Formula; Symmetry; Functional; C11 [GPa]
YBi7Au8O24; Pm; ML-r²SCAN; 146